Crystal & Space group & Method & TD [K] \\
\hline
AuBi₂Sb₃Y₇ & P312, no. 149 & ML-r²SCAN & 241 \\